Estimates, from a fitted model

For each compound: ML-estimated enthalpy of formation [eV/atom]; ML-estimated Debye temperature [kelvin]; ML-estimated modulus of compression [GPa]; ML-estimated elastic modulus [GPa]; ML-estimated melting temperature T_m [K]
KC₃: 0.11 282 27 31.8 1054
In₂.₀₈₅S₂.₂₅Se₀.₇₅: -0.72 218 44 48.5 1224
K₂GeBr₆: -1.3 144 14 16.9 721
B1.0555CN3.1665: -0.10 443 30 48.7 634
CoTe₂P₂Br₂₀: -0.41 115 10 13.1 416
Rb₂NaCeCl₆: -2.4 194 20 25.3 982
TiOF: -3.4 527 130 150 1735
NaSr₃Nb₂BrO₈: -3.0 369 80 111 1776